None of the values below was calculated or measured; each is a machine-learned estimate of what the named method would yield. Some random noise has been added.

Next is a substitutional S atom at an interface site in the NiGa/Ge (001) stack (remark: an idealized interface), where ML-predicted r²SCAN puts the interface segregation energy (referenced to the dopant inside the semiconductor, negative if the best interface site attracts it) at -2.2 eV.
In the ML-predicted r²SCAN description of the Al (fcc)/Si (111) interface with the O_i defect (remark: an idealized interface), the segregation energy (minimum dopant energy over interface sites minus its energy within the semiconductor) is about -1.3 eV.
Next is interstitial Pt at the plane of contact between Pb (fcc) and Si (001) (remark: an idealized interface), where ML-predicted r²SCAN puts the segregation energy per dopant atom at -1.8 eV.
The predicted pair binding energy for neutral pair from neutral constituents (positive means attraction) for a Re–Br defect pair ($\mathrm{Re_{Si}}$–$\mathrm{Br_{Si}}$) in Si, using ML-predicted HSE06, is about 1.75 eV.
The ML-predicted r²SCAN number for the bulk-to-interface segregation energy of a single Au interstitial at the Nb/Ge (001) interface (remark: an idealized interface) is about -2.2 eV.
Evaluating the E_bind (neutral pair from neutral constituents, positive = bound) for H on Ge's site next to Se on Si's site in zinc-blende SiGe (F-43m, an ordered alloy) with ML-predicted HSE06 gives 2.6 eV.
The predicted energy of segregation (dopant at the optimal interface site minus dopant in the semiconductor) for Zn substituting for Si at the buried interface of a-ErLaO3-covered Si (001) (remark: an idealized interface; a learned potential made the glass), using ML-predicted r²SCAN, is about 0.4 eV.
Applied to a nearest-neighbor Bi_Ge–Cl_i pair in diamond-cubic germanium, ML-predicted HSE06 gives the binding energy (positive if they attract) (between neutral defects) as about 0.4 eV.
